A fitted model's guesses for materials that may not exist:

Calculations on PtGeP₂ (131) (Pbcn, No. 60) with ML-r²SCAN+rVV10 yield a surface energy γ of 1.36 J/m².